* YIr$_4$Ga$_6$ (I-42m, #121): ML-r2SCAN imaginary dielectric function ε$_2$(633 nm) 14
* Mg$_2$AlAg$_5$Au$_{15}$ (I4/mmm, #139): ML-r2SCAN imaginary dielectric function ε$_2$(633 nm) 6